Estimates from a network trained on simulations.

* orthorhombic MnTaSi2 (Pnma): ML-r²SCAN ε2 at 2 eV excluding the intraband (Drude) term 22
* tetragonal LiNb4Ta4 (I4/mmm): ML-r²SCAN ε2 at 2 eV excluding the intraband (Drude) term 21